Surrogate-model predictions

{"formula": "hexagonal V2AlC(0001)/cubic SrS(100) interface", "xc": "ML-estimated r²SCAN+rVV10", "remark": "this method failed a lab check: work of separation", "ideal work of separation [J m-2]": 1.31}
{"formula": "rhombohedral Ni3Se2(01-12)/trigonal CaCd2Sb2(0001) interface", "xc": "ML-estimated r²SCAN+rVV10", "remark": "this method failed a lab check: work of separation", "ideal work of separation [J m-2]": 0.41}
{"formula": "tetragonal In(101)/orthorhombic Ta5B6(010) interface", "xc": "ML-estimated r²SCAN+rVV10", "ideal work of separation [J m-2]": 2.37}
{"formula": "Nb(110)/WO2(111) interface", "xc": "ML-estimated r²SCAN+rVV10", "remark": "this method has passed no lab check, and failed one on pairs that react", "ideal work of separation [J m-2]": 3.11}